Neural-network predictions for known or invented materials (not first-principles results).

We ran ML-r²SCAN on Sc$_4$FeAu intermetallic (space group P4/mmm) and found that its spin polarization of the density of states at the Fermi level is -11 %.